# Surrogate-model predictions for real and hypothetical materials

With ML-r2SCAN, we obtain for Ce3Mn13B2 (P6/mmm) a CIE L* of 78.8.
With ML-r2SCAN, we obtain for Ba4InAl3 (P4/mmm, tetragonal) a CIE L* of 81.3.
Calculations on Sc2SnTe (R-3m, rhombohedral) with ML-r2SCAN+rVV10 yield a CIE L* of 71.6.
With ML-r2SCAN, we obtain for Sc2RhIrSi4 (Amm2, orthorhombic) a CIE L* of 75.2.
Calculations on BaSr3La2Pt4 (P-43m, cubic) with ML-r2SCAN yield a CIE L* of 70.3.
Calculations on TaNbSi2 (Amm2) with ML-r2SCAN yield a CIE L* of 76.5.
Calculations on YNiAu11 (C2/m) with ML-r2SCAN yield a CIE L* of 81.7.
With ML-r2SCAN+rVV10, we obtain for Tm4ScTe2Se (P2/m) a CIE L* of 69.2.
Calculations on V3WMn8 (Immm, orthorhombic) with ML-r2SCAN yield a CIE L* of 78.2.
With ML-r2SCAN+rVV10, we obtain for Ag2HSbSe4 (I-4) a CIE L* of 56.6.
Calculations on CsLaPt2 (P-6m2) with ML-r2SCAN yield a CIE L* of 62.6.
With ML-r2SCAN, we obtain for SrCa3Nb2Bi4Pt6 (Fm-3m) a CIE L* of 75.7.